Formula; Symmetry; Method; ε∞ (r2SCAN)
AlInS2Se; #9; ML-r²SCAN; 5.39